Crystal & Symmetry & Theory & Imaginary part of the dielectric constant due to interband transitions at 1.25 eV \\
\hline
Hf$_5$MgTi$_3$Mn$_3$ & Immm, No. 71 & ML-r²SCAN & 31.7 \\
Mg3Te2 & I4/mmm & ML-r²SCAN+rVV10 & 5.13 \\
Ba$_3$AgAl$_3$In$_2$ & P-6, No. 174 & ML-r²SCAN & 26.3 \\
RaAgZn & P-62m, No. 189 & ML-r²SCAN & 23.8 \\
ordered GdZn$_{0.5}$Cd$_{1.5}$Sb$_2$ & P2, No. 3 & ML-r²SCAN+rVV10 & 14.8 \\
SrMg3Bi8 & P3m1 & ML-r²SCAN & 35.5 \\
Co$_6$MoPt$_6$W$_2$ & P2/m, No. 10 & ML-r²SCAN & 51.4 \\
BaLa$_2$Al$_6$Ni$_2$As$_4$Ir$_3$ & P4/nmm, No. 129 & ML-r²SCAN & 16.2 \\
Y$_4$Sn$_3$ & I-43d, No. 220 & ML-r²SCAN & 26.3 \\
ScIrCu$_4$ & F-43m, No. 216 & ML-r²SCAN & 24.2 \\
Tm$_2$Pt$_2$Ga & C2/c, No. 15 & ML-r²SCAN & 31.1 \\
Al$_4$PdSi & C2/m, No. 12 & ML-r²SCAN & 38.4 \\